Machine-learning estimates, not calculations

P3121 BaZnO2(10-12) on Fm-3m PbS(100) by estimated r2SCAN+rVV10 → interface separation energy 1.1 J m⁻²
trigonal Pr2O3(0001)/GaP(111)B by estimated r2SCAN+rVV10 → interface separation energy 1.17 J m⁻²
W(110) on La2SiO5(100) (X1 oxyorthosilicate structure) by estimated r2SCAN+rVV10 (remark: this method failed a lab check: a work of adhesion's change between two substrates) → work of interfacial separation per unit area 1.4 J m⁻²
InGaN2(110) [wurtzite (10-10)]/PbSb2O6(10-11) by estimated r2SCAN+rVV10 → interface separation energy 1.24 J m⁻²
Fm-3m HfN(100) on Pm-3m ScAl3(100) by estimated r2SCAN+rVV10 → interface separation energy 1.95 J m⁻²
LaRhO3(001)/AlP(110) by estimated r2SCAN+rVV10 → interface separation energy 2.62 J m⁻²
Pm-3n V3Sn(111) on P-3m1 CaO2H2(0001) by estimated r2SCAN+rVV10 (remark: this method failed a lab check: work of separation) → interface separation energy 0.9 J m⁻²
LaZn5(11-21)/NdZn(110) by estimated r2SCAN+rVV10 → interface separation energy 2.17 J m⁻²
Ni2Si(001)/Pb(111) by estimated r2SCAN+rVV10 → interface separation energy 2.08 J m⁻²
LaRh(010)/ilmenite-type CaSnO3(0001) by estimated r2SCAN+rVV10 (remark: this method failed a lab check: work of separation) → interface separation energy 1.11 J m⁻²
RuO2(101)/Nb3B4(001) by estimated r2SCAN+rVV10 → interface separation energy 4.43 J m⁻²
Co2MnSi(111)/Ni(111) by estimated r2SCAN+rVV10 → interface separation energy 4.12 J m⁻²
Ti(0001)/Ca3VN3(001) by estimated r2SCAN+rVV10 (remark: this method failed a lab check: work of separation) → interface separation energy 2.6 J m⁻²
Y(0001) bonded to rutile-structured SiO2(110) by estimated r2SCAN+rVV10 (remark: this method failed a lab check: a work of adhesion's change between two substrates) → work of interfacial separation per unit area 2.08 J m⁻²
F-43m BAs(111)A on P-3m1 HfSe2(0001) by estimated r2SCAN+rVV10 → interface separation energy 0.29 J m⁻²
P-6m2 WC(10-10) on Pnma FeB(001) by estimated r2SCAN+rVV10 → interface separation energy 4.32 J m⁻²
P-6m2 MoP(0001) on P42/mnm RuO2(101) by estimated r2SCAN+rVV10 → interface separation energy 4.45 J m⁻²
P63/mmc AuSn(10-10) on P4/mbm Nb3B2(110) by estimated r2SCAN+rVV10 → interface separation energy 3.06 J m⁻²
F-43m TiPtSn(110) on I41/amd HfSiO4(100) by estimated r2SCAN+rVV10 → interface separation energy 1.52 J m⁻²
Nb3B4(101)/FeAl6(001) by estimated r2SCAN+rVV10 → interface separation energy 3.7 J m⁻²
Fm-3m ScB12(100) on Pm-3m Sr3BiN(100) by estimated r2SCAN+rVV10 (remark: this method failed a lab check: work of separation) → interface separation energy 2.05 J m⁻²
Ni3S2(10-11)/NbPd3(001) by estimated r2SCAN+rVV10 → interface separation energy 3.24 J m⁻²
NiMnSb(110)/VRh3(110) by estimated r2SCAN+rVV10 → interface separation energy 3.71 J m⁻²
Gd2BiO2(001)/Cu2S(101) by estimated r2SCAN+rVV10 (remark: this method failed a lab check: work of separation) → interface separation energy 2.65 J m⁻²